Surrogate-model predictions

hexagonal BaAg5(0001) deposited on cubic Fe3O4(111)
functional: surrogate r2SCAN+rVV10
work of separation W_sep: 2.02 J/m²

Pnma Pd3B(010) on Fd-3m LaPt2(111)
functional: surrogate r2SCAN+rVV10
work of separation W_sep: 3.44 J/m²

Ca(111)/anti-CdI2-type Nb2C(0001)
functional: surrogate r2SCAN+rVV10
remark: this method has passed no lab check, and failed one on pairs that react
work of separation W_sep: 2.25 J/m²

cubic NbO(100) deposited on orthorhombic Sr2Si(001)
functional: surrogate r2SCAN+rVV10
remark: this method failed a lab check: work of separation
work of separation W_sep: 1.92 J/m²